ordered Cs0.125Rb0.875Au [No. 166], Au vacancy defect (Vac(Au)) | ML-r²SCAN+rVV10 with HSE06 band edges (remark: further charges may be stable) | transition level ε(0/+1) measured from the VBM 1.0 eV
BiScTe3 [No. 62], (001) face | an ML model of the study of adsorption in HSE06+D4 (starting from r²SCAN's structures) | energy of adsorption of nitrogen from D4-corrected HSE06 1.4 eV
Ba3BiVNpO9 [Cc], (010) surface, from the bulk band edges | ML-DFT (r2SCAN) | valence band maximum below the vacuum level 3.2 eV
TlMgF2 [No. 6] | ML-r²SCAN+U+rVV10 | ΔEf -2.7 eV per atom